Surrogate-model predictions (not first-principles results)

[ML-r2SCAN+U] Rb3Na3Mo4W2O12 (P-1, no. 2), T/K = 300: heat capacity weighted anharmonic linewidth percent of frequency = 1.9
[ML-DFT (r2SCAN)] BaSrCa2Sn2 (P4/nmm, no. 129), T/K = 300: heat capacity weighted anharmonic linewidth percent of frequency = 1.9
[ML-DFT (r2SCAN)] Ba2SeF2 (I4/mmm, no. 139), T/K = 300: heat capacity weighted anharmonic linewidth percent of frequency = 2.3
[ML-r2SCAN+U] BaNiMn2O6 (P63/mmc, no. 194), T/K = 300: heat capacity weighted anharmonic linewidth percent of frequency = 1.0
[ML-DFT (r2SCAN)] AgMnNaSiS4 (I-4, no. 82), T/K = 300: heat capacity weighted anharmonic linewidth percent of frequency = 5.7
[ML-DFT (r2SCAN)] Bi6TeO12 (R-3, no. 148), T/K = 300: heat capacity weighted anharmonic linewidth percent of frequency = 3.7
[ML-DFT (r2SCAN)] K5Pr4C4O16F (I-4), at 300 K: heat capacity weighted anharmonic linewidth percent of frequency = 4.5
[ML-DFT (r2SCAN)] Na2CaTiO4 (Pnma), at 300 K: heat capacity weighted anharmonic linewidth percent of frequency = 2.5
[ML-DFT (r2SCAN)] Sr5Mg2Zn3O10 (R-3m, no. 166), T/K = 300: heat capacity weighted anharmonic linewidth percent of frequency = 4.2
[ML-r2SCAN+rVV10] BaCa4TaNbAg6Te13 (P-1, no. 2), T/K = 300: heat capacity weighted anharmonic linewidth percent of frequency = 6.8
[ML-r2SCAN+U] Co2(PO4)Cl (P21/m, no. 11), T/K = 300: heat capacity weighted anharmonic linewidth percent of frequency = 2.8
[ML-DFT (r2SCAN)] Li2Zn2Si2O7 (Ama2), at 300 K: heat capacity weighted anharmonic linewidth percent of frequency = 1.7
[ML-DFT (r2SCAN)] LiBa3RuH6 (R-3c, no. 167), T/K = 300: heat capacity weighted anharmonic linewidth percent of frequency = 4.3
[ML-DFT (r2SCAN)] Dy3NiInS7 (P63, no. 173), T/K = 300: heat capacity weighted anharmonic linewidth percent of frequency = 2.5
[ML-r2SCAN+U] Sr3Zr2VO9 (C2/m, no. 12), T/K = 300: heat capacity weighted anharmonic linewidth percent of frequency = 4.2
[ML-r2SCAN+rVV10] NaGdI4 (P-1, no. 2), T/K = 300: heat capacity weighted anharmonic linewidth percent of frequency = 5.5